Approximate values from a learned model for real and hypothetical materials (not calculations).

PdCuHf4Se10 in C2/m by ML-hybrid DFT (HSE06) → estimated band-gap energy 0.00 eV
Hg12RhCs12Sb11Se36 in Cm by ML-HSEsol → estimated band-gap energy 1.60 eV
V2Co3Pt4 in C2/m by ML-hybrid DFT (HSE06) → estimated band-gap energy 0.00 eV
V7RuCa12O32 in P1 by ML-hybrid DFT (HSE06) → estimated band-gap energy 2.70 eV
CoFeIn2AlO7 in P63mc by ML-hybrid DFT (HSE06) → estimated band-gap energy 2.40 eV
Hf2N2S in Immm by ML-hybrid DFT (HSE06) → estimated band-gap energy 3.16 eV
C9H14Cl5Cu2N in P-1 by ML-hybrid DFT (HSE06) → estimated band-gap energy 2.37 eV
MnFBr in P2_1/c by ML-hybrid DFT (HSE06) → estimated band-gap energy 4.62 eV
ScAuS2 in P6_3/mmc by ML-hybrid DFT (HSE06) → estimated band-gap energy 2.10 eV
CuLa3S5 in P6_3/mcm by an ML model of an optimally tuned hybrid with spin-orbit coupling → estimated band-gap energy 1.93 eV
Sr3TeO6 in Ima2 by ML-hybrid DFT (HSE06) → estimated band-gap energy 4.66 eV
LuRbP2O7 in R-3 by ML-hybrid DFT (HSE06) → estimated band-gap energy 6.96 eV
TlScSi3S2O12 in P3m1 by ML-hybrid DFT (HSE06) → estimated band-gap energy 5.94 eV
TaBaNaSe4 in P2_1/m by ML-hybrid DFT (HSE06) → estimated band-gap energy 2.69 eV
AlFe2SrO4N in I4/mcm by ML-hybrid DFT (HSE06) → estimated band-gap energy 2.74 eV
ZrSc5Ge3S3 in Cm by ML-hybrid DFT (HSE06) → estimated band-gap energy 0.00 eV
SnLa2O5 in Pccn by ML-hybrid DFT (HSE06) → estimated band-gap energy 4.19 eV
W2Y3Li3O12 in Ia-3d by ML-HSEsol → estimated band-gap energy 4.82 eV
RuSrO4F in C2/m by ML-hybrid DFT (HSE06) → estimated band-gap energy 1.78 eV
TiSn3O8 in Immm by ML-G0W0 with spin-orbit coupling → estimated band-gap energy 4.19 eV
CuEu2LiI4Cl4 in Immm by ML-hybrid DFT (HSE06) → estimated band-gap energy 0.00 eV
Rb2In6Ge2Sb3As in Pm by ML-hybrid DFT (HSE06) → estimated band-gap energy 0.38 eV
BiScS3 in P2_1/m by ML-DD-RSH-CAM with spin-orbit coupling → estimated band-gap energy 1.75 eV
AlLi3N2 in Ia-3 by ML-hybrid DFT (HSE06) → estimated band-gap energy 4.27 eV
LaTaTe2 in R-3m by ML-hybrid DFT (HSE06) → estimated band-gap energy 0.00 eV
KAsS2 in C2/c by ML-hybrid DFT (HSE06) → estimated band-gap energy 2.67 eV
Co4GeP3 in P2_1/m by ML-hybrid DFT (HSE06) → estimated band-gap energy 0.00 eV
Ir2CrSi3 in Pmc2_1 by ML-hybrid DFT (HSE06) → estimated band-gap energy 0.00 eV
MgRuSnO6 in P-31c by ML-hybrid DFT (HSE06) → estimated band-gap energy 0.04 eV
Bi3GdBa2O12 in P-1 by ML-hybrid DFT (HSE06) → estimated band-gap energy 2.30 eV
Ca2Y2O5 in P63mc by ML-hybrid DFT (HSE06) → estimated band-gap energy 4.83 eV
HgTiAs2O8 in C2/m by ML-hybrid DFT (HSE06) → estimated band-gap energy 3.99 eV